Estimates for ideal, clean interfaces

Pm-3m BaMoO3(110) on Fm-3m PbSe(100) by surrogate r²SCAN+rVV10 (remark: this method failed a lab check: work of separation) => interfacial work of separation 0.82 J m⁻²